Machine-learning estimates, not calculations

estimated HSE06 run on alpha-quartz silicon dioxide, Sr_Si-O_i associate finished: binding energy of the complex (positive if bound) for EF at the VBM = 1.98 eV
ML-estimated HSE06 run on magnesia, B_Mg-C_Mg associate finished: binding energy of the complex (positive if bound) for B_Mg^{+} + C_Mg^{2+} ⇌ (B_Mg-C_Mg)^{3+} = 0.86 eV
estimated r2SCAN run on NiSi2 (Fm-3m), Bi migration by the vacancy mechanism, fluorite-type, on Ni's site, paired with a vacancy of Ni finished: migration barrier = 2.87 eV
estimated r2SCAN run on tetragonal zirconium dioxide (#137), diffusion of O-site As via O vacancies, 1+ charge state finished: migration barrier = 2.23 eV
ML-HSE06 run on silicon, Be_Si-Pd_Si associate finished: binding energy of the complex (positive if bound) for EF at the CBM = 0.21 eV
ML-HSE06 run on monoclinic hafnia (#14), La_Hf-Mo_Hf associate finished: binding energy of the complex (positive if bound) for neutral pair from neutral constituents = 2.89 eV
estimated HSE06 run on beta-gallium(III) oxide, C_i-Mn_i associate finished: binding energy of the complex (positive if bound) for neutral pair from neutral constituents = 0.81 eV
ML-estimated HSE06 run on alpha-aluminum oxide (#167), Fe_Al-Fe_i associate (remark: shallow levels aren't counted) finished: (3+/2+) charge transition level below the CBM = 6.68 eV
surrogate HSE06 run on 3C-silicon carbide (#216), Al_Si-Ta_C associate finished: binding energy of the complex (positive if bound) for Al_Si^{-} + Ta_C^{+} ⇌ (Al_Si-Ta_C)^{0} = 0.67 eV
ML-HSE06 run on rhombohedral LAO, As_Al-Nb_La associate finished: binding energy of the complex (positive if bound) for As_Al^{0} + Nb_La^{0} ⇌ (As_Al-Nb_La)^{0} = 0.44 eV
ML-estimated r2SCAN run on BN (P63/mmc), Co migration by the interstitial mechanism, hexagonal, charge 0 finished: migration barrier = 0.1 eV
ML-HSE06 run on zinc-blende GaAs (F-43m), Ca on Ga's site next to P on Ga's site finished: binding energy of the complex (positive if bound) for neutral pair from neutral constituents = 1.42 eV
estimated HSE06 run on wurtzite GaN (P63mc), Ba on Ga's site next to C on N's site (remark: shallow levels aren't counted) finished: (−/2−) charge transition level below the CBM = 0.69 eV
ML-predicted HSE06 run on wurtzite beryllia (#186), B_Be-Si_Be associate finished: binding energy of the complex (positive if bound) for EF at the VBM = -1.36 eV
ML-HSE06 run on zinc-blende AlAs (F-43m), O on As's site next to interstitial Na (remark: shallow levels aren't counted) finished: (2+/0) charge transition level above the VBM = 0.78 eV
estimated HSE06 run on zinc-blende Si0.5Ge0.5, Al_Si-H_i associate, an ordered alloy finished: binding energy of the complex (positive if bound) for neutral pair from neutral constituents = 1.49 eV
surrogate HSE06 run on zinc(II) oxide, N_i-Zn_i associate finished: binding energy of the complex (positive if bound) for N_i^{-} + Zn_i^{2+} ⇌ (N_i-Zn_i)^{+} = 2.08 eV
estimated HSE06 run on bixbyite indium(III) oxide, Ag_In-Na_In associate finished: binding energy of the complex (positive if bound) for Ag_In^{0} + Na_In^{0} ⇌ (Ag_In-Na_In)^{0} = 1.21 eV
estimated HSE06 run on aluminum nitride, Fe_Al-Li_Al associate finished: binding energy of the complex (positive if bound) for Fe_Al^{0} + Li_Al^{-} ⇌ (Fe_Al-Li_Al)^{-} = 0.36 eV
ML-estimated HSE06 run on β-silicon nitride, V_N-V_N associate (remark: shallow levels aren't counted) finished: acceptor ionization energy (0/−) = 3.31 eV
ML-HSE06 run on 2H-MoS2 (P63/mmc), B on Mo's site next to Re on Mo's site (remark: shallow levels aren't counted) finished: (0/−) charge transition level below the CBM = 1.22 eV
estimated HSE06 run on hexagonal lanthana (#164), Ti_La-V_La associate finished: binding energy of the complex (positive if bound) for neutral pair from neutral constituents = 3.51 eV
ML-HSE06 run on tetragonal STO (#140), As interstitial migration, 3+ charge state finished: migration barrier = 1.06 eV
ML-predicted HSE06 run on rutile SnO2 (P42/mnm), S on O's site next to a vacancy of Sn finished: binding energy of the complex (positive if bound) for S_O^{4+} + V_Sn^{0} ⇌ (S_O-V_Sn)^{4+} = 6.85 eV